Machine-learning estimates (not simulated directly).

Compound, Theory, Remark, Conduction band step from the first layer to the second layer [eV]
In0.5Ga0.5As0.5Sb0.5/In0.25Al0.125Ga0.625As0.1875Sb0.8125 heterostructure on a (001) InP substrate, ML-HSE06 + spin-orbit coupling, this method failed a lab check, 0.40
InP/Al0.5In0.5Sb heterostructure on a (110) InP substrate, ML-HSE06 + spin-orbit coupling, this method failed a lab check, 0.41
GaAs/Ga0.9375Al0.0625As heterostructure on a (001) AlAs0.875Sb0.125 substrate, ML-HSE06 + spin-orbit coupling, this method failed a lab check, 0.03
Ga0.9375Al0.0625N/Ga0.75In0.25N heterostructure on a (0001) Al0.375Ga0.625N substrate, ML-HSE06 + spin-orbit coupling, this method failed a lab check, -0.77
Ga0.25In0.75As/InP0.6875As0.3125 heterostructure on a (001) InAs0.75Sb0.25 substrate, ML-HSE06 + spin-orbit coupling, this method failed a lab check, 0.33
ZnSe0.6875S0.3125/In0.3125Al0.6875As0.75P0.25 heterostructure on a (001) GaSb substrate, ML-HSE06 + spin-orbit coupling, this method failed a lab check, 0.33
In0.125Al0.875As0.875P0.125/In0.125Al0.375Ga0.5As0.75Sb0.25 heterostructure on a (001) GaAs substrate, ML-HSE06 + spin-orbit coupling, this method failed a lab check, 0.16
GaP0.375As0.625/Si heterostructure on a (001) GaAs substrate, ML-HSE06 + spin-orbit coupling, this method failed a lab check, -0.81
Si/Zn0.6875Cd0.3125S0.375Se0.625 heterostructure on a (110) Ge substrate, ML-HSE06 + spin-orbit coupling, this method failed a lab check, 0.06
Ga0.0625In0.9375As/In0.375Al0.625As0.8125Sb0.1875 heterostructure on a (001) InP substrate, ML-HSE06 + spin-orbit coupling, this method failed a lab check, 0.88
Ga0.75In0.25Sb/Ga0.25In0.75As heterostructure on a (001) GaSb substrate, ML-HSE06 + spin-orbit coupling, this method failed a lab check, -0.77
InSb0.125As0.875/InP heterostructure on a (001) InP substrate, ML-HSE06 + spin-orbit coupling, this method failed a lab check, 0.46